La2DyScS6 (P21/c, monoclinic)
functional: ML-hybrid DFT (HSE06)
optical birefringence: 0.056

LiVBi2O6 (C2/c, monoclinic)
functional: ML-r2SCAN+U and HSE06
optical birefringence: 0.120

KCr5S8 (C2/m, monoclinic)
functional: ML-DFT (r2SCAN)
optical birefringence: 0.337

Sr2Sn6Ge3PbSe12 (P2/m, monoclinic)
functional: ML-DFT (r2SCAN)
optical birefringence: 0.174

Mn2ZrO4 (P4322, tetragonal)
functional: ML-r2SCAN+U and HSE06
optical birefringence: 0.007

Zn3Ti2O7 (Cmc21, orthorhombic)
functional: ML-hybrid DFT (HSE06)
optical birefringence: 0.042

KYCd2S4 (R3m, rhombohedral)
functional: ML-hybrid DFT (HSE06)
optical birefringence: 0.219

Na6MgO4 (P63mc, hexagonal)
functional: ML-r2SCAN+U and HSE06
optical birefringence: 0.007

Gd2GeI2 (P-3m1, trigonal)
functional: ML-hybrid DFT (HSE06)
optical birefringence: 1.016

AlIrCl6 (C2, monoclinic)
functional: ML-r2SCAN and r2SCAN+rVV10
optical birefringence: 0.243

K2CuBr3 (Pnma, orthorhombic)
functional: ML-r2SCAN, of the electrons alone, at long wavelengths
optical birefringence: 0.051

K2Li2NbVO7 (R3m, rhombohedral)
functional: ML-DFT (r2SCAN)
optical birefringence: 0.037

Ba4U3CrSnO16 (P-1)
functional: ML-hybrid DFT (HSE06)
optical birefringence: 0.031

Li2CeS3 (C2/c, monoclinic)
functional: ML-HSE06, of the electrons alone, at long wavelengths
optical birefringence: 0.311

Cs2HgCl4 (P21212, orthorhombic)
functional: ML-hybrid DFT (HSE06)
optical birefringence: 0.023

Cs2Cr3Se4 (Cm)
functional: ML-DFT (r2SCAN)
optical birefringence: 0.467

Ra3Pb2O7 (Cmc21, orthorhombic)
functional: ML-r2SCANh, of the electrons alone, at long wavelengths
optical birefringence: 0.040

Ra3Al3P5 (R-3c, rhombohedral)
functional: ML-hybrid DFT (HSE06)
optical birefringence: 0.071

Ca2SBr2 (Pnma, orthorhombic)
functional: ML-hybrid DFT (HSE06)
optical birefringence: 0.030

PuSi2O5 (Pbam, orthorhombic)
functional: ML-r2SCAN+U and HSE06
optical birefringence: 0.102

CsSrCl3 (Pm-3m, cubic)
functional: ML-DFT (r2SCAN)
optical birefringence: 0.000

Nd3Si2S8F (C2/c, monoclinic)
functional: ML-DFT (r2SCAN)
optical birefringence: 0.052

Sc3InTe6 (P21212, orthorhombic)
functional: ML-r2SCAN, of the electrons alone, at long wavelengths
optical birefringence: 0.161

AgSbBrF3 (P-1, triclinic)
functional: ML-DFT (r2SCAN)
optical birefringence: 0.196

TlDyZnTe3 (Cmcm, orthorhombic)
functional: ML-r2SCAN and r2SCAN+rVV10
optical birefringence: 0.172

Na3Sr3AlP4 (P63mc)
functional: ML-hybrid DFT (HSE06)
optical birefringence: 0.043

Zn2TaMoO6 (C2/m, monoclinic)
functional: ML-r2SCAN+U and HSE06
optical birefringence: 0.077

NbPOCl8 (Pnma, orthorhombic)
functional: ML-DFT (r2SCAN)
optical birefringence: 0.049

CaGa4O7 (C2/c)
functional: ML-hybrid DFT (HSE06)
optical birefringence: 0.041

Na3HTe (P63/mmc, hexagonal)
functional: ML-DFT (r2SCAN)
optical birefringence: 0.035

Ca2MgSi3O9 (Pnnm, orthorhombic)
functional: ML-DFT (r2SCAN)
optical birefringence: 0.016

BaHoScTeO6 (P3m1, trigonal)
functional: ML-r2SCAN and HSE06
optical birefringence: 0.072